Estimates, from a fitted model

Columns: ML-estimated volume per atom [Å^3]; ML-estimated volume modulus [gigapascals]; ML-estimated Debye temperature [kelvins]
YbCrGa2S6, 20.8 51 280
Hf<sub>5</sub>Ge<sub>3</sub>N, 16.72 168 330
indium ruthenium fluoride In2RuF6, 14.31 67 270
AlCu2Dy, 16.74 96 290
NaNbH<sub>2</sub>O<sub>2</sub>Cl<sub>4</sub>, 19.01 15.5 220
LiLa<sub>2</sub>WO<sub>6</sub>, 12.57 110 380
Rh<sub>2</sub>Si, 13.10 226 370
H<sub>10</sub>PbC<sub>4</sub>I<sub>3</sub>BrO, 16.62 10.9 150
Cs2DyH7Pd, 16.99 21.7 190
KHoS2O8, 13.37 47.5 360
Sr<sub>1.56</sub>Ca<sub>0.44</sub>ZnWO<sub>6</sub> [I4/m], 12.44 139 380
Ag<sub>2</sub>MgAsO<sub>4</sub>F [Pbcn], 13.09 77 280
KCl<sub>2</sub>, 29.7 13.5 180
SrAs<sub>2</sub>H<sub>4</sub>O<sub>4</sub> [C2/c], 13.20 28.4 280
Gd<sub>2</sub>SO<sub>5</sub>, 13.40 108 360
CsRb<sub>5</sub>Mo<sub>2</sub>N<sub>2</sub>O<sub>6</sub>, 22.5 27.1 190
LiGaH12C4, 9.88 9.3 300
Hf3Cu2Ge4S15, 21.0 48.1 260
CrSnIr, 17.67 147 280
AgCuAsO<sub>4</sub>, 12.48 64 290
Zr<sub>5</sub>Au<sub>3</sub>S<sub>4</sub>N<sub>7</sub>, 15.10 127 320
Cs<sub>2</sub>SrV<sub>4</sub>S<sub>12</sub>, 25.9 20.8 200
Co<sub>3</sub>(SO<sub>3</sub>)<sub>3</sub>H<sub>2</sub>O [P-1], 11.71 48.9 390
CuAs6H6C2S10N [P21/c], 18.25 15.6 200